{"formula": "glassy Si–Y–O–N (32.1 at.% Si, 9 at.% Y, 21.2 at.% O and 37.7 at.% N)", "xc": "ML-r2SCAN+rVV10", "remark": "a learned potential made the glass", "Young's modulus [GPa]": 161}
{"formula": "glassy Zn₁₈W₁₆O₆₆", "xc": "ML-r2SCAN+rVV10", "remark": "a learned potential made the glass", "Young's modulus [GPa]": 51}